Machine-learning estimates, not calculations

With ML-predicted HSE06, we obtain for the manganese–barium complex (Mn_i–Ba_Hf) in m-HfO2 (remark: shallow levels aren't counted) a (+2/+3) level relative to the valence band maximum of 1.21 eV.